Calculated results with some random noise added

{"compound": "4H-SiC", "system": "nearest-neighbor pair of a silicon vacancy and a P_C substitution", "method": "approximate HSE06", "remark": "P_C–v_Si(0) can rearrange into a lower defect; P_C–v_Si can rearrange into a lower defect; v_Si can rearrange into a lower defect", "binding energy (positive if they attract) (P_C(+1) + v_Si(-1) → P_C–v_Si(0)) [eV]": 2.72}